## BaLa3Y2ScZrO12 (P21)
ML-r2SCAN results
estimated band-gap energy: 4.64 eV